Estimated by a model fitted to DFT

Within surrogate r²SCAN+rVV10, P4/nmm LaOF(100) on P42/mnm MgH2(110) is found to have a work of separation W_sep of 0.69 J/m². fcc silver(111) on a cubic BaMoO3(100) substrate was studied in surrogate r²SCAN+rVV10, where its work of separation W_sep equals 1.26 J/m². perovskite yttrium chromite (100) on a tetragonal Ba4As2O(001) substrate was studied in surrogate r²SCAN+rVV10, where its work of separation W_sep equals 1.36 J/m². cubic niobium monoxide (100) on a cubic BaMoO3(111) substrate was studied in surrogate r²SCAN+rVV10, where its work of separation W_sep equals 2.68 J/m². Within surrogate r²SCAN+rVV10, P-3m1 Tm2O2S(0001) on Cmce P(010) is found to have a work of separation W_sep of 0.54 J/m². Pnma Cr3C2(001) on I4/mmm SrGa4(112) was studied in surrogate r²SCAN+rVV10, where its work of separation W_sep equals 2.67 J/m². Fm-3m Co2MnGe(111) on Fm-3m CeO2(111) was studied in surrogate r²SCAN+rVV10 (remark: this method failed a lab check: work of separation), where its work of separation W_sep equals 2.73 J/m². Within surrogate r²SCAN+rVV10, Y(0001) on TaC(110) (rock salt structure) (remark: this method has passed no lab check, and failed one on pairs that react) is found to have a work of separation W_sep of 4.65 J/m².